Machine-learning estimates, not calculations

ML-estimated HSE06 run on diamond cubic Si (space group Fd-3m), Au on Si's site next to Sr on Si's site (remark: shallow levels aren't counted) finished: transition level above valence band (0/-1) = 0.67 eV
surrogate r2SCAN run on Si2N2O (space group Cmc21), W migration by the interstitial mechanism, orthorhombic, charge +1 finished: migration barrier = 0.82 eV
ML-estimated HSE06 run on rhombohedral LaAlO3 (space group R-3c), Lu on La's site next to N on O's site (remark: shallow levels aren't counted) finished: transition level above valence band (0/-1) = 1.95 eV
estimated r2SCAN run on cubic silicon carbide (space group F4̄3m, no. 216), W hopping between interstitial positions, 3C, 6+ charge state finished: migration barrier = 3.68 eV
surrogate HSE06 run on germanium, Zn_Ge–Al_Ge center finished: binding energy (positive if they attract) (Al_Ge(-1) + Zn_Ge(-2) → Al_Ge–Zn_Ge(-3)) = -0.93 eV
surrogate HSE06 run on indium phosphide, Beᵢ–Hf_In center finished: binding energy (positive if they attract) (Hf_In(+1) + Be_i(+2) → Hf_In–Be_i(+3)) = -0.66 eV
ML-predicted HSE06 run on h-boron nitride, vanadium interstitial neighboring a substitutional Si impurity at the B site finished: binding energy (positive if they attract) (Fermi level at the conduction band's bottom) = 1.22 eV
ML-HSE06 run on cubic diamond (carbon), Hᵢ–Crᵢ center (remark: shallow levels aren't counted) finished: transition level above valence band (+2/+1) = 0.32 eV
ML-estimated HSE06 run on tetragonal zirconia (space group P4₂/nmc, no. 137), diffusion of the Ge_Zr-V_Zr complex, tetragonal, 4- charge state finished: migration barrier = 2.92 eV
ML-HSE06 run on polar orthorhombic hafnium oxide (space group Pca2₁, no. 29), Liᵢ–Cuᵢ center (remark: shallow levels aren't counted) finished: transition level above valence band (+4/+3) = 0.51 eV
estimated HSE06 run on monoclinic ordered Hf₀.₅Zr₀.₅O₂ (space group Pc, no. 7), W_Hf–Mn_Zr center, modeled as an ordered alloy finished: binding energy (positive if they attract) (Mn_Zr(+1) + W_Hf(+2) → Mn_Zr–W_Hf(+3)) = -0.05 eV
ML-estimated HSE06 run on wurtzite AlN (space group P63mc), O on N's site next to interstitial O (remark: shallow levels aren't counted) finished: transition level below conduction band (+1/-1) = 3.56 eV
estimated HSE06 run on gallium nitride, Ca_Ga–As_Ga center finished: binding energy (positive if they attract) (As_Ga(0) + Ca_Ga(-1) → As_Ga–Ca_Ga(-1)) = 0.35 eV
ML-HSE06 run on cubic scandium oxide (space group Ia3̄, no. 206), Niᵢ–Zr_Sc center finished: binding energy (positive if they attract) (Zr_Sc(+1) + Ni_i(+1) → Zr_Sc–Ni_i(+2)) = -0.24 eV
ML-predicted r2SCAN run on MgO (space group Fm-3m), Al migration by the interstitial mechanism, rock-salt, charge -1 finished: migration barrier = 1.31 eV
ML-predicted HSE06 run on hexagonal lanthanum oxide, N_O–Mg_La center (remark: shallow levels aren't counted) finished: transition level above valence band (+3/+1) = 2.05 eV